| crystal | symmetry | system | method | remark | result |
|---|---|---|---|---|---|
| Cd3ZnTe4 | P-43m, no. 215 | V_Zn defect, at the allowed chemical potentials that minimize its formation energy | ML-r2SCAN with HSE06 band edges | further charges may be stable | defect formation energy at mid-gap 0.90 eV |
| film of Mg2Cu on AlGaAs2(001) | - | - | ML-r2SCAN with HSE06 band edges | this method failed a lab check | electron Schottky barrier 0.77 eV |